Predictions of a model fitted to DFT for possibly hypothetical materials (not first-principles results)

When a N substitutional on O (NO) in Sr7Ge3BiO9F11 in P4/nmm, no. 129 is calculated with ML-DFT-HSE06 (remark: further charges may be stable), the (-/0) acceptor level above the valence band is 1.6 eV. When VH2 on Si(110) is calculated with ML-r2SCAN with HSE06 band edges (remark: this method failed a lab check), the n-type barrier height is 0.4 eV. We ran ML-DFT-HSE06 on CaLa2GeO6 in P21/c, no. 14 and found that its estimated band-gap energy is 6.1 eV. We ran ML-DFT-r2SCAN on NiHgMo6N3(11-26) surface in R-3m, no. 166 and found that its surface formation energy is 2.1 J/m². We ran ML-DFT-HSE06 on KTl3Zn2B4O10 in Cm, no. 8 and found that its estimated band-gap energy is 4.1 eV. We ran ML-DFT-r2SCAN on Ni7Al3 in C2/m, no. 12 and found that its G-modulus is 93 GPa. We ran ML-DFT-r2SCAN on Ba3TaZn6Au3 in P3m1, no. 156 and found that its G-modulus is 17 GPa. We ran ML-DFT-r2SCAN on (In,P)Ox-inserted amorphous SiO2/HfO2 (inserted cations: 75% In, 25% P) (remark: a learned potential made the glass; this method failed a lab check; the HfO2 is largely crystalline) and found that its ΔVth is -0.19 V. When TiSi2(001) (Fddd)/ThOTe(001) is calculated with ML-r2SCAN+rVV10 with HSE06 band edges (remark: this method failed a lab check), the n-type barrier height is -0.3 eV. We ran ML-r2SCAN+rVV10 with HSE06 band edges on antisite Sr on the Sc sublattice (SrSc) in SrSc2TiS6 in C2/c, no. 15 (in the growth environment that most promotes this defect) (remark: further charges may be stable) and found that its formation energy ΔEf with the Fermi level at the center of the bandgap is 1.3 eV. When SrGe2Pt2Rh2 in Cmcm is calculated with ML-DFT-r2SCAN, the E_form is -0.7 eV per atom. When amorphous Co84Ni16 oxide is calculated with ML-r2SCAN with HSE06's shift (remark: a learned potential made the glass; this method failed a lab check), the estimated optical band gap Eg from the Tauc plot is 3.6 eV.